# ML estimates for materials that may not exist

Compound  Symmetry  Case  Method  Result
(210)-oriented disodium tetraselenide surface  Pa-3  -  ML-r2SCAN  surface energy 0.3 J/m2
(131)-oriented Ca3Zn2Au3 surface  Cmcm  -  ML-r2SCAN  E_vac − E_F 3.2 eV
(201)-oriented tin dichloride surface  C2/m  from the bulk band edges  ML-r²SCAN+rVV10  ionization energy 6.4 eV
Ca3MgMnCd3S8  P-1  (10-2) surface  ML-r²SCAN+rVV10  ionization energy 5.0 eV